Machine-learning estimates

Formula & Space group & System & Theory & Remark & Result \\
\hline
Ti$_5$InFe$_8$Ni$_5$Au & P4/mmm, No. 123 & - & ML-r2SCAN & - & shear modulus 68 GPa \\
Pb$_5$Pt$_4$S & Immm, No. 71 & - & ML-r2SCAN & - & shear modulus 21 GPa \\
alpha-aluminum & - & dilute-limit Zn incorporation & ML-r2SCAN & - & heat of solution from its element 0.2 eV \\
SrLaMgNbO$_6$ & I$\bar{4}$, No. 82 & - & ML-r2SCAN & without LO-TO splitting & highest zone-center phonon 774 cm-1 \\
Mg$_2$Hf$_5$O$_{12}$ & P1, No. 1 & - & ML-r2SCAN & - & shear modulus 88 GPa \\
Cu$_3$AlSe$_4$ & I$\bar{4}$2m, No. 121 & - & ML-HSE06 & - & estimated band gap 0.0 eV \\
monoclinic MnCSiS4 & P2_1/m & vacant manganese site, under the most favorable growth conditions for the defect & ML-r2SCAN+rVV10 with HSE06 band edges & further charges may be stable & formation energy with Fermi level in mid gap 0.6 eV \\
Ni$_{14}$PdCu & Amm2, No. 38 & - & ML-r2SCAN & - & plasma frequency 5.4 eV \\